Estimates for ideal, clean interfaces

Pnma Ni$_2$Si (100) on a P6$_3$/mmc Ti$_2$AlN (0001) substrate by ML-predicted r2SCAN+rVV10 -> interface separation energy 4.91 J m-2
P63/mcm Mn5Ge3(10-10) on Pnma Ni2Ge(100) by ML-predicted r2SCAN+rVV10 -> interface separation energy 2.62 J m-2
Fe (110) coating on Si$_2$N$_2$O (110) by ML-predicted r2SCAN+rVV10 (remark: this method failed its lab check) -> work of interfacial separation per unit area 2.47 J m-2
R-3m RbLuSe$_2$ (11-20) on a R-3m BaGeF$_6$ (11-20) substrate by ML-predicted r2SCAN+rVV10 -> interface separation energy 0.74 J m-2
Al$_3$Sc (111) coating on NbN (001) by ML-predicted r2SCAN+rVV10 (remark: this method has passed no lab check, and failed one on pairs that react) -> work of interfacial separation per unit area 1.78 J m-2
Pnma Pt$_2$Ge$_3$ (100) on a P6$_3$/mmc PtSn (10-11) substrate by ML-predicted r2SCAN+rVV10 -> interface separation energy 2.68 J m-2
Pnma PbBr$_2$ (001) on a R-3m Sr$_2$NI (11-20) substrate by ML-predicted r2SCAN+rVV10 -> interface separation energy 0.51 J m-2
Fm-3m Ir$_2$P (100) on a P6/mmm VB$_2$ (10-11) substrate by ML-predicted r2SCAN+rVV10 -> interface separation energy 5.02 J m-2